Machine-learning estimates, not calculations

## diamond cubic silicon (Fd3̄m), Mn–Se complex (Mnᵢ–Se_Si)
ML-predicted HSE06 results
binding energy for Se_Si (q = +1) + Mnᵢ (q = +1) → (Se_Si–Mnᵢ) (q = +2) (positive if bound): 0.42 eV

## monoclinic zirconium dioxide (P2₁/c), Ni–Ga complex (Niᵢ–Ga_Zr)
surrogate HSE06 results
binding energy for Ga_Zr (q = -1) + Niᵢ (q = -1) → (Ga_Zr–Niᵢ) (q = -2) (positive if bound): 0.71 eV

## c-indium(III) oxide, F–B complex (Fᵢ–B_In)
ML-HSE06 results
binding energy for EF = Ev + Eg/2 (positive if bound): 0.52 eV

## IGZO (P2/m), vacancy–S complex (Va_Ga–S_O), chemically ordered alloy
surrogate HSE06 results
binding energy for S_O (q = +4) + Va_Ga (q = 0) → (S_O–Va_Ga) (q = +4) (positive if bound): 5.69 eV

## 2H-molybdenum disulphide, Be–Ta complex (Beᵢ–Ta_Mo)
ML-predicted HSE06 results
binding energy for p-type limit, EF = Ev (positive if bound): 0.97 eV

## monoclinic hafnia (P2₁/c), Ta–Nb complex (Ta_Hf–Nb_Hf)
ML-estimated HSE06 results
binding energy for neutral defects (positive if bound): 0.37 eV

## quartz-type germania, F–Ga complex (Fᵢ–Ga_O)
ML-HSE06 results
binding energy for n-type limit, EF = Ec (positive if bound): 0.13 eV

## 4H-silicon carbide (P6₃mc), N–Ba complex (N_C–Ba_Si)
ML-estimated HSE06 results
binding energy for Ba_Si (q = -1) + N_C (q = +1) → (Ba_Si–N_C) (q = 0) (positive if bound): 1.96 eV

## monoclinic gallium(III) oxide, Li–Cl complex (Li_Ga–Cl_O)
surrogate HSE06 results
binding energy for EF = Ev + Eg/2 (positive if bound): 1.67 eV

## diamond-cubic Ge (Fd-3m), Te on Ge's site next to interstitial Ni
ML-HSE06 results
binding energy for Te_Ge (q = +2) + Niᵢ (q = 0) → (Te_Ge–Niᵢ) (q = +2) (positive if bound): -0.08 eV

## beta-Si3N4 (P63/m), In on Si's site next to a vacancy of Si
surrogate HSE06 results
binding energy for In_Si (q = -1) + Va_Si (q = 0) → (In_Si–Va_Si) (q = -1) (positive if bound): 0.83 eV

## zinc-blende gallium arsenide (F4̄3m), Zr–Zn complex (Zr_Ga–Zn_Ga)
ML-estimated HSE06 results
binding energy for Zn_Ga (q = -1) + Zr_Ga (q = +1) → (Zn_Ga–Zr_Ga) (q = 0) (positive if bound): 0.32 eV

## wurtzite gallium nitride, vacancy–Si complex (Va_N–Si_Ga)
ML-estimated HSE06 results
binding energy for n-type limit, EF = Ec (positive if bound): 0.29 eV

## rutile SnO2 (P42/mnm), Ti on Sn's site next to interstitial H
estimated HSE06 results
binding energy for neutral defects (positive if bound): 0.23 eV

## wurtzite aluminum nitride (P6₃mc), vacancy–C complex (Va_N–C_Al)
ML-HSE06 results
binding energy for C_Al (q = +1) + Va_N (q = +1) → (C_Al–Va_N) (q = +2) (positive if bound): 1.15 eV

## hexagonal La2O3 (P-3m1), C on O's site next to Fe on La's site
ML-estimated HSE06 results
binding energy for C_O (q = +6) + Fe_La (q = +1) → (C_O–Fe_La) (q = +7) (positive if bound): 0.36 eV